{"formula": "a-HfO2/crystalline Mo3AlC4 interface, with 2 O/nm² at the interface", "xc": "ML-r2SCAN", "remark": "a learned potential made the glass; this method failed a lab check", "WF_eff [eV]": 3.99}
{"formula": "a-ZrO2/Pt3Bi interface", "xc": "ML-r2SCAN", "remark": "a learned potential made the glass; this method failed a lab check", "WF_eff [eV]": 4.58}
{"formula": "a-Al2O3/Ga3Nb interface", "xc": "ML-r2SCAN", "remark": "a learned potential made the glass; this method failed a lab check", "WF_eff [eV]": 4.08}
{"formula": "AlAg on amorphous ZrO2", "xc": "ML-r2SCAN", "remark": "a learned potential made the glass; this method failed a lab check", "WF_eff [eV]": 3.69}
{"formula": "a-HfO2/crystalline OsW interface", "xc": "ML-r2SCAN", "remark": "a learned potential made the glass; this method failed a lab check", "WF_eff [eV]": 4.30}
{"formula": "a-SiO2/NbZr interface", "xc": "ML-r2SCAN", "remark": "a learned potential made the glass; this method failed a lab check", "WF_eff [eV]": 3.74}
{"formula": "a-Al2O3/RhZr interface", "xc": "ML-r2SCAN", "remark": "a learned potential made the glass; this method failed a lab check", "WF_eff [eV]": 3.81}
{"formula": "a-Al2O3/crystalline NbTaC2 interface, with 7 O/nm² at the interface", "xc": "ML-r2SCAN", "remark": "a learned potential made the glass; this method failed a lab check", "WF_eff [eV]": 4.53}